Surrogate-model predictions

With estimated r²SCAN+rVV10, we obtain for a film of ThRh3(100) on Mg(10-11) an ideal work of separation of 3.7 J/m^2.
With estimated r²SCAN+rVV10, we obtain for P63/mmc PtSb(10-11) on P21/m MoTe2(001) an ideal work of separation of 1.02 J/m^2.
Calculations on a film of LuPd(111) on FeB(110) with estimated r²SCAN+rVV10 yield an ideal work of separation of 3.2 J/m^2.
With estimated r²SCAN+rVV10, we obtain for a film of LaGa2(0001) on ZrN(100) an ideal work of separation of 1.76 J/m^2.